Machine-learning estimates, not calculations

Calculations on the (La_Ga + Mn_Ga) complex in hexagonal GaN with ML-HSE yield a binding energy for La_Ga[0] + Mn_Ga[0] → (La_Ga-Mn_Ga)[0] (positive means attraction) of 0.38 eV.
With ML-HSE, we obtain for the (Cl_i + N_i) complex in rutile GeO2 (remark: shallow levels aren't counted) an ε(+/0) − E_v of 1.78 eV.
Calculations on iodine interstitial migration in monoclinic HfO2 in P21/c, monoclinic (-1 charge state) with ML-r²SCAN yield a migration barrier of 1.73 eV.
Calculations on the (P_Si + V_C) complex in 3C-SiC in F-43m, cubic with ML-estimated HSE yield a binding energy for P_Si[+] + V_C[2+] → (P_Si-V_C)[3+] (positive means attraction) of -0.74 eV.
With ML-HSE, we obtain for the (F_As + Sn_Ga) complex in CuAu-I ordered In0.5Ga0.5As (ordered mixed crystal) a binding energy for neutral defects (positive means attraction) of 0.73 eV.
With surrogate HSE, we obtain for C on O's site next to Na on Al's site in alpha-Al2O3 in R-3c a binding energy for neutral defects (positive means attraction) of 6.01 eV.
Calculations on germanium interstitial migration in rhombohedral LiTaO3 in R3c, rhombohedral (neutral) with ML-estimated HSE yield a migration barrier of 0.78 eV.
Calculations on V_C-mediated Ru_C diffusion in rock-salt TiC in Fm-3m, cubic with ML-predicted r²SCAN yield a migration barrier of 4.78 eV.